ML estimates for real and hypothetical materials.

- amorphous As21Sb4Ge75: ML-r²SCAN with HSE06's shift (remark: a learned potential made the glass; this method failed a lab check) predicted Tauc optical gap 0.41 eV
- YAlTe3 (space group Pnma): ML-r²SCAN+rVV10 hole effective mass m_h* 0.65 m_e
- a-Si–Ti–La–O–N (18.7 at.% Si, 11.6 at.% Ti, 7.1 at.% La, 45 at.% O and 17.5 at.% N): ML-DFT (r2SCAN) (remark: a learned potential made the glass) predicted gap with tail states 2.28 eV
- interface of In0.875Ga0.125As0.25P0.75 with In0.1875Al0.8125As0.75Sb0.25 on a (001) In0.375Al0.625As substrate: ML-HSE06 + SOC (remark: this method failed a lab check) hole barrier from the first layer into the second layer -0.20 eV
- ZrSi2 (space group Cmcm), (111) surface: ML-DFT (r2SCAN) surface energy σ 1.58 J m-2
- BeCu/AlN(000-1) interface: ML-r²SCAN with HSE06 band edges (remark: this method failed a lab check) n-SBH 2.58 eV
- BiNa2SbSe4 (space group P2/m), Pm_Na, in the growth that favours it most: ML-r²SCAN+rVV10 with HSE06 band edges (remark: further charges may be stable) ΔH_f (E_F = E_VBM + E_g/2) -0.03 eV
- Pnma GeSe(100) on Pnma SrGd2O4(001): ML-r²SCAN+rVV10 with HSE06 band edges (remark: 4f levels left out) hole barrier from the film into the substrate 2.45 eV
- SrRb2Sb4O12 (space group R-3): ML-r²SCAN+rVV10 m_e* 0.44 m_e
- Bi3Au8Sr (space group P-6): ML-DFT (r2SCAN) plasma energy ħω_p 3.18 eV
- Zn3Fe5 (space group Cmmm), (010) surface: ML-DFT (r2SCAN) surface energy σ 1.77 J m-2
- amorphous Si70Y25Ta5 oxide: ML-DFT (r2SCAN) (remark: a learned potential made the glass) predicted gap with tail states 4.50 eV